Machine-learning estimates, not calculations

diamond cubic Si (Fd-3m), F on Si's site next to In on Si's site by surrogate HSE06 hybrid DFT (remark: shallow levels aren't counted) -> transition level ε(+/2+) measured from the VBM 0.44 eV
4H-CSi, vacancy-mediated oxygen diffusion on the silicon sublattice, singly negative by ML-predicted r2SCAN meta-GGA -> migration barrier 6.4 eV